Learned estimates of DFT results for real and hypothetical materials:

According to ML-r²SCAN, GaSrTlF6 (space group P312, trigonal) has a conduction-band effective mass of 0.80 mₑ. At the ML-r²SCAN level, Ga4SrBa3O10 (space group R3m, rhombohedral) shows a conduction-band effective mass of 0.40 mₑ. According to ML-r²SCAN, Na3TeO3F3 (space group R3m) has a conduction-band effective mass of 0.70 mₑ. According to ML-r²SCAN, Hf15SrO31 (space group P1, triclinic) has a conduction-band effective mass of 4.4 mₑ. At the ML-r2SCAN+rVV10 level, K3Bi2ScTe6 (space group C2/m) shows a conduction-band effective mass of 0.84 mₑ. According to ML-r²SCAN, GaSrPO5 (space group P3121, trigonal) has a conduction-band effective mass of 0.46 mₑ. At the ML-HSE06 with spin-orbit coupling where it matters, over all directions level, Ga2Al5NiO12 (space group R3) shows a conduction-band effective mass of 5.1 mₑ. At the ML-r2SCAN+U level, Ba3Na4F10 (space group C2, monoclinic) shows a conduction-band effective mass of 0.57 mₑ. At the ML-r2SCAN+rVV10 level, Be9Si4SeS2 (space group I4/mmm, tetragonal) shows a conduction-band effective mass of 0.35 mₑ. At the ML-r2SCAN+U+rVV10 level, TiMnRbCl6 (space group C2/c, monoclinic) shows a conduction-band effective mass of 17.5 mₑ. At the ML-r²SCAN level, Mg10As6O27C (space group P1, triclinic) shows a conduction-band effective mass of 0.50 mₑ. At the ML-r2SCAN+rVV10 level, BaNdAgTe2S (space group Cmcm) shows a conduction-band effective mass of 0.51 mₑ. According to ML-r2SCAN+U, TiNa3P3O9N (space group P-1, triclinic) has a conduction-band effective mass of 21.0 mₑ. According to ML-r²SCAN, In7ScO12 (space group C2/c, monoclinic) has a conduction-band effective mass of 0.248 mₑ. At the ML-r2SCAN+U level, MnF3 (space group P21/c) shows a conduction-band effective mass of 2.11 mₑ. According to ML-r2SCAN+rVV10, CdBa2S5 (space group Pnma, orthorhombic) has a conduction-band effective mass of 0.80 mₑ. At the ML-HSE06 with spin-orbit coupling where it matters, over all directions level, MoCa3O6 (space group R3, rhombohedral) shows a conduction-band effective mass of 2.9 mₑ. According to ML-r2SCAN+rVV10, Si2H9GeMgO (space group Pnma) has a conduction-band effective mass of 1.17 mₑ. At the ML-r2SCAN+rVV10 level, CdCuCsS2 (space group Cmme, orthorhombic) shows a conduction-band effective mass of 0.47 mₑ. According to ML-r2SCAN+U+rVV10, C2H18NiN2O12S2 (space group P-1, triclinic) has a conduction-band effective mass of 34 mₑ. At the ML-r2SCAN+rVV10 level, C24H34O14 (space group P-1, triclinic) shows a conduction-band effective mass of 9.9 mₑ. According to ML-r2SCAN+rVV10, GaAgGeTe4 (space group I-4, tetragonal) has a conduction-band effective mass of 0.44 mₑ. According to ML-r2SCAN+U, ScBO3 (space group Pnma, orthorhombic) has a conduction-band effective mass of 2.8 mₑ. According to ML-r2SCAN+rVV10, P12H12La2Cl2O16 (space group P-1, triclinic) has a conduction-band effective mass of 6.7 mₑ.